compound	symmetry	system	method	remark	result
a-SiO₂/a-HfO₂ heterostructure with a ternary oxide interlayer of 50 cation% Sr and 50 cation% La	-	-	ML-DFT (r2SCAN)	a learned potential made the glass; this method failed a lab check; the HfO2 is largely crystalline	Vth change -0.95 V
KLiNpF6	P-31c	-	ML-hybrid DFT (HSE06)	-	predicted bandgap energy 4.3 eV
YPd6As4	Pnma	-	ML-DFT (r2SCAN)	-	predicted bandgap energy 0.0 eV
CoTa	R-3m	(0001) surface	ML-DFT (r2SCAN)	-	vacuum work function 4.3 eV